Estimates, from a fitted model

Columns: ML-estimated bulk modulus K [GPa]; ML-estimated highest optical phonon frequency [cm⁻¹]; ML-estimated elastic modulus [GPa]; ML-estimated heat of formation [eV/at.]; ML-estimated Debye temperature [kelvin]
TiC<sub>0.8554</sub>N<sub>0.0546</sub> = 240, 700, 453, -1.01, 903
AgBr<sub>0.96</sub>I<sub>0.04</sub> = 38, 95, 23.8, -0.50, 148
GaO<sub>9</sub>V<sub>3</sub> = 45, 1000, 74, -2.28, 398
MgCo<sub>2</sub>B<sub>12</sub> = 210, 1000, 394, -0.22, 973
BaMnF<sub>9</sub> = 26, 760, 32.5, -2.47, 236
ZnHfAs2 = 80, 240, 103, -0.70, 274
H<sub>4</sub>GeN<sub>2</sub>O = 24, 2800, 39.5, -0.56, 391
LuMo<sub>6</sub>Si<sub>6</sub> = 210, 480, 320, -0.50, 539
Y<sub>7</sub>Ni<sub>3</sub> = 52, 180, 47.3, -0.29, 220
Na<sub>2</sub>SCuO<sub>5</sub> = 52, 1200, 65, -1.73, 399
RbMn(PdO4)2 = 38, 810, 51, -0.93, 262
Mg<sub>2</sub>BBrO<sub>6</sub> = 59, 1200, 87, -1.92, 456
Yb0.99Ca0.01P = 100, 260, 102, -1.44, 271
CaLa(CoO3)2 = 160, 670, 195, -2.29, 472
Te0.2S0.8O2 = 18, 1200, 26.4, -1.17, 232
GdLaO4 = 140, 730, 157, -3.30, 392